Output of a DFT surrogate for possibly hypothetical materials (not simulated directly).

With ML-r2SCAN meta-GGA, we obtain for Ir35Pd32Pt5 (space group I4/mmm) a plasma frequency of 4.40 eV.
Calculations on BaY4Cd3Ge8Te8 (space group Immm) with ML-r2SCAN meta-GGA yield a plasma frequency of 3.01 eV.
With ML-r2SCAN meta-GGA, we obtain for Ni5Ga4 (space group I4/mmm) a plasma frequency of 4.94 eV.
With ML-r2SCAN meta-GGA, we obtain for MgCu5Zn7 (space group Imm2) a plasma frequency of 5.80 eV.
With ML-r2SCAN meta-GGA, we obtain for HfSc8Fe6CoIr2 (space group P4/m) a plasma frequency of 3.31 eV.
With ML-r2SCAN meta-GGA, we obtain for Co3Cr3S8 (space group R-3m) a plasma frequency of 1.29 eV.
Calculations on DyZrPd6 (space group P4/mmm) with ML-r2SCAN meta-GGA yield a plasma frequency of 3.87 eV.
With ML-r2SCAN meta-GGA, we obtain for Pd2Pt5Na2 (space group C2/m) a plasma frequency of 3.53 eV.